{"compound": "amorphous 46.1Ta₂O₅·27.8Bi₂O₃·26.1TiO₂", "method": "ML-r2SCAN+rVV10", "remark": "a learned potential made the glass", "modulus of elasticity in tension [GPa]": 78}
{"compound": "RhGe contact to Ga₂AsP (001)", "method": "ML-r2SCAN", "interfacial energy σ [J/m2]": 1.0}
{"compound": "In₀.₂₅Ga₀.₇₅As₀.₆₈₇₅Sb₀.₃₁₂₅–InₓAl₁₋ₓP (x = 0.625) heterointerface on Si(001)", "method": "ML-HSE06 + SOC", "remark": "this method failed a lab check", "valence band offset (first layer relative to the second layer) [eV]": 1.2}
{"compound": "TiAl (101)/B-type pentoxide-structured Ta₂O₅ (111) stack", "method": "ML-r2SCAN+rVV10", "remark": "this method failed a lab check", "ideal work of separation [J/m2]": 1.8}
{"compound": "KAs₄O₆N₃", "space_group": "#191", "method": "ML-r2SCAN+U+rVV10", "formation energy per atom [eV per atom]": -1.0}
{"compound": "AlGaAuCuTe₄", "space_group": "#82", "method": "ML-r2SCAN", "remark": "without LO-TO splitting", "highest optical phonon frequency at Γ [cm-1]": 304}
{"compound": "RbLi7Cd4Si4O16", "space_group": "I-42m", "method": "ML-r2SCAN+rVV10", "modulus of rigidity [GPa]": 38}
{"compound": "a-(HfO₂)₀.₅₆(GeO₂)₀.₃₄(ZrO₂)₀.₁", "method": "ML-r2SCAN+rVV10", "remark": "a learned potential made the glass", "formation energy [eV per atom]": -3.0}